Estimated by a model fitted to DFT

ML-predicted HSE06 run on wurtzite ZnO, one S atom in place of a host O atom and Sn occupying one Zn site side by side (remark: shallow levels aren't counted) finished: transition level above valence band (+2/+1) = 2.37 eV
ML-predicted r2SCAN run on LaAlO3, mobile interstitial Zr in the +2 charge state, rhombohedral finished: energy barrier for diffusion (excluding formation) = 1.65 eV
surrogate r2SCAN run on Al2O3 (space group R-3c), W in interstitial configuration with charge +3, corundum finished: long-range migration barrier = 3.38 eV
ML-estimated HSE06 run on diamond cubic Si (space group Fd-3m), Au-on-Si substitution paired with the N_i defect at nearest-neighbour distance finished: binding energy of the pair in charge state 0 = 1.46 eV